AuMn₂In₃ (P4/mmm, tetragonal) by ML-r2SCAN => intensity reflection coefficient at 550 nm 64.5 %
Hf4Ru3Pd (Pmmm) by ML-r2SCAN => heat of formation with spin-orbit effects included -0.75 eV per atom
Be₃MgS₄ (I-42m, tetragonal) by ML-r2SCAN => lattice contribution to the permittivity ε_latt 2.62
KRu2(P2O7)2 (P-1) by ML-r2SCAN => volume per atom 13.3 Å³/atom